Values estimated by a neural network (not calculations).

We ran ML-r²SCAN on orthorhombic Y3Cu2Ge3 (space group Cmcm) and found that its volume-specific absorption cross-section σ_abs/V of a small sphere in H₂O (400–700 nm) is 14.9 μm²/μm³.
When cubic Li3Zn4F12 (space group Im-3) is calculated with ML-r²SCAN, the volume-specific absorption cross-section σ_abs/V of a small sphere in H₂O (400–700 nm) is 1.79 μm²/μm³.
We ran ML-r²SCAN on ZrP2 (space group P63/mmc) and found that its volume-specific absorption cross-section σ_abs/V of a small sphere in H₂O (400–700 nm) is 10.1 μm²/μm³.
We ran ML-r²SCAN on hexagonal W2FeIn (space group P-62m) and found that its volume-specific absorption cross-section σ_abs/V of a small sphere in H₂O (400–700 nm) is 10.6 μm²/μm³.
We ran ML-r²SCAN on orthorhombic Sr6TiSnPd2Pt3 (space group Pmmm) and found that its volume-specific absorption cross-section σ_abs/V of a small sphere in H₂O (400–700 nm) is 23.9 μm²/μm³.
We ran ML-r²SCAN on tetragonal HfAuIn4Ga (space group P4/mmm) and found that its volume-specific absorption cross-section σ_abs/V of a small sphere in H₂O (400–700 nm) is 11.3 μm²/μm³.
When orthorhombic La4MgZn2In6Cu7 (space group Fmmm) is calculated with ML-r²SCAN, the volume-specific absorption cross-section σ_abs/V of a small sphere in H₂O (400–700 nm) is 18.4 μm²/μm³.
When BaAgRhAl2 (space group Imm2) is calculated with ML-r²SCAN, the volume-specific absorption cross-section σ_abs/V of a small sphere in H₂O (400–700 nm) is 23.8 μm²/μm³.
When cubic CuPt5O8 (space group F-43m) is calculated with ML-r2SCAN+rVV10, the volume-specific absorption cross-section σ_abs/V of a small sphere in H₂O (400–700 nm) is 13.4 μm²/μm³.
When orthorhombic Sr3Nb2As5 (space group Pnma) is calculated with ML-r²SCAN, the volume-specific absorption cross-section σ_abs/V of a small sphere in H₂O (400–700 nm) is 11.6 μm²/μm³.
When BaPd4Ti2Ga (space group R-3m) is calculated with ML-r²SCAN, the volume-specific absorption cross-section σ_abs/V of a small sphere in H₂O (400–700 nm) is 18.3 μm²/μm³.
When tetragonal V3Co4Ge16Rh (space group I4/mmm) is calculated with ML-r²SCAN, the volume-specific absorption cross-section σ_abs/V of a small sphere in H₂O (400–700 nm) is 8.79 μm²/μm³.
We ran ML-r²SCAN on tetragonal RbV2NS2 (space group P4/mmm) and found that its volume-specific absorption cross-section σ_abs/V of a small sphere in H₂O (400–700 nm) is 12.6 μm²/μm³.
We ran ML-r²SCAN on cubic ZnSn4S8 (space group F-43m) and found that its volume-specific absorption cross-section σ_abs/V of a small sphere in H₂O (400–700 nm) is 3.98 μm²/μm³.
We ran ML-r²SCAN on Y2In2Ga (space group C2/m) and found that its volume-specific absorption cross-section σ_abs/V of a small sphere in H₂O (400–700 nm) is 14.4 μm²/μm³.
We ran ML-r²SCAN on orthorhombic Ca2ErGaSnPd2 (space group Cmcm) and found that its volume-specific absorption cross-section σ_abs/V of a small sphere in H₂O (400–700 nm) is 23.3 μm²/μm³.
When tetragonal Ti2Ru2Ir2ZnIn (space group P-4m2) is calculated with ML-r²SCAN, the volume-specific absorption cross-section σ_abs/V of a small sphere in H₂O (400–700 nm) is 7.70 μm²/μm³.
When Au2InSn3 (space group Ibam) is calculated with ML-r²SCAN, the volume-specific absorption cross-section σ_abs/V of a small sphere in H₂O (400–700 nm) is 10.1 μm²/μm³.
When orthorhombic ZnTiAl14 (space group Amm2) is calculated with ML-r²SCAN, the volume-specific absorption cross-section σ_abs/V of a small sphere in H₂O (400–700 nm) is 5.45 μm²/μm³.
We ran ML-r²SCAN on Tb2Rh2In (space group P4/mbm) and found that its volume-specific absorption cross-section σ_abs/V of a small sphere in H₂O (400–700 nm) is 15.6 μm²/μm³.
When CaAl7 (space group Fm-3m) is calculated with ML-r²SCAN, the volume-specific absorption cross-section σ_abs/V of a small sphere in H₂O (400–700 nm) is 5.33 μm²/μm³.
We ran ML-r²SCAN on orthorhombic Y2Pt2Ni (space group Immm) and found that its volume-specific absorption cross-section σ_abs/V of a small sphere in H₂O (400–700 nm) is 17.3 μm²/μm³.
We ran ML-r²SCAN on Sr2LiMoO6 (space group Fm-3m) and found that its volume-specific absorption cross-section σ_abs/V of a small sphere in H₂O (400–700 nm) is 2.21 μm²/μm³.
When cubic zirconium dodecaboride (space group Fm-3m) is calculated with ML-r²SCAN, the volume-specific absorption cross-section σ_abs/V of a small sphere in H₂O (400–700 nm) is 15.8 μm²/μm³.
We ran ML-r²SCAN on hexagonal ScCu5 (space group P6/mmm) and found that its volume-specific absorption cross-section σ_abs/V of a small sphere in H₂O (400–700 nm) is 22.1 μm²/μm³.
We ran ML-r²SCAN on tetragonal Ca3YIn2 (space group P4/mmm) and found that its volume-specific absorption cross-section σ_abs/V of a small sphere in H₂O (400–700 nm) is 30.2 μm²/μm³.
We ran ML-r²SCAN on rhombohedral Mg3Ru4Sb (space group R-3m) and found that its volume-specific absorption cross-section σ_abs/V of a small sphere in H₂O (400–700 nm) is 18.2 μm²/μm³.
We ran ML-r²SCAN on tetragonal YBe9V7Pt3Au2 (space group I4/mmm) and found that its volume-specific absorption cross-section σ_abs/V of a small sphere in H₂O (400–700 nm) is 13.7 μm²/μm³.
When hexagonal SmMgIn (space group P-62m) is calculated with ML-r²SCAN, the volume-specific absorption cross-section σ_abs/V of a small sphere in H₂O (400–700 nm) is 16.0 μm²/μm³.
When BaSrAlIn4Ag3 (space group P-4m2) is calculated with ML-r²SCAN, the volume-specific absorption cross-section σ_abs/V of a small sphere in H₂O (400–700 nm) is 19.9 μm²/μm³.
We ran ML-r²SCAN on tetragonal LuMn4Zn8 (space group I4/mmm) and found that its volume-specific absorption cross-section σ_abs/V of a small sphere in H₂O (400–700 nm) is 15.5 μm²/μm³.
We ran ML-r²SCAN on Sc4Ir2Al (space group R-3m) and found that its volume-specific absorption cross-section σ_abs/V of a small sphere in H₂O (400–700 nm) is 14.6 μm²/μm³.